A fitted model's guesses for real and hypothetical materials (not simulated directly)

ML-r²SCAN+rVV10 run on Ba2SrSb2 in Ibam finished: m*h,∥c = 0.227 m_e
ML-r²SCAN+U+rVV10 shifted to the HSE06 gap run on CsMoH2Cl8 in P-1 finished: estimated E_onset − Eg = 0.155 eV
ML-r²SCAN shifted to the HSE06 gap run on Li5CuO2Se in P4/mmm finished: index of refraction at 589 nm = 2.02
ML-r2SCAN meta-GGA run on KBe4SbO7 in P63mc finished: largest piezoelectric shear constant d = 0.73 pC/N